Estimated by a model fitted to DFT

## Pm-3n V3Si(111) on Fm-3m Ir2P(111)
surrogate r2SCAN+rVV10 results
ideal work of separation: 5.5 J m-2

## Sc(0001) on V-ended V2AlC(0001) (211 MAX structure)
surrogate r2SCAN+rVV10 results
remark: this method has passed no lab check, and failed one on pairs that react
ideal work of separation: 3.9 J m-2

## hexagonal Nb2AlC(0001)/tetragonal MoSi2(110) interface
surrogate r2SCAN+rVV10 results
ideal work of separation: 5.1 J m-2

## orthorhombic Ni3B(010)/orthorhombic CaBr2(010) interface
surrogate r2SCAN+rVV10 results
remark: this method failed a lab check: work of separation
ideal work of separation: 1.1 J m-2

## full-Heusler Co2MnSn(111)/CrB-type TaB(111) interface
surrogate r2SCAN+rVV10 results
ideal work of separation: 4.8 J m-2

## Zn(0001)/rock salt-type VN(001)
surrogate r2SCAN+rVV10 results
remark: this method has passed no lab check, and failed one on pairs that react
ideal work of separation: 1.1 J m-2

## Pmmn Ag3Sn(100) on Fd-3m HfW2(111)
surrogate r2SCAN+rVV10 results
ideal work of separation: 3.7 J m-2

## Pm-3m TbZn(110) on Cmc21 Si2N2O(100)
surrogate r2SCAN+rVV10 results
remark: this method failed a lab check: work of separation
ideal work of separation: 3.1 J m-2